Estimates, from a fitted model

Columns: ML-estimated formation enthalpy [eV/at.]; ML-estimated heat conductivity [W m⁻¹ K⁻¹]; ML-estimated Debye temperature [K]; ML-estimated coefficient of linear thermal expansion [10⁻⁶ K⁻¹]
Hg₂Yb₃ -0.50, 17.5, 140, 22.1
orthorhombic Sm₂SrO₄ (Imma) -3.59, 2.05, 380, 11.3
Au₅Na -0.16, 75, 180, 16.7
Hf0.93Y0.07O1.9 -3.89, 4.19, 460, 7.3
Co₂La -0.10, 11.4, 210, 11.3
Cu₁₂Bi₄S₁₃ -0.32, 0.54, 190, 13.6
Mg₄Li₁₃ -0.03, 64, 310, 40.0
VCl₅ -1.08, 1.28, 170, 31.0
rhombohedral LuBr₃ (R3̄) -2.12, 1.55, 140, 22.9
Cs4Na2Y2SnI16 -1.42, 0.298, 110, 34.0
Sn₄CoMn₇ -0.10, 4.18, 310, 19.8
KAlMnAs2 -0.66, 3.26, 240, 17.7
IrSnO₃ -1.30, 13.6, 380, 5.7
ordered Mg₀.₂₅Hg₀.₇₅I₁.₅Cl₀.₅ -0.68, 0.352, 100, 32.2
Au₂S₅ 0.03, 3.91, 170, 18.0
Nb0.0515Ta0.9785Se2 (P-6m2) -0.91, 5.4, 200, 11.1
Al0.9Ga0.1N -1.55, 27.7, 890, 4.1
LiSm6Mg2Ga5 -0.53, 2.15, 270, 14.1
CuGe3 0.04, 23.4, 330, 12.4
hexagonal Ce₅Sb₃ (P6₃/mcm) -1.06, 1.57, 200, 13.5
SiTeO -1.46, 4.42, 200, 13.5
Ru₂Er₂Ho₄O₁₃ -3.13, 2.08, 410, 7.9
AgFeCsI₄Br -0.80, 0.483, 110, 27.2
Pt₄Eu₅ -0.98, 2.73, 170, 16.4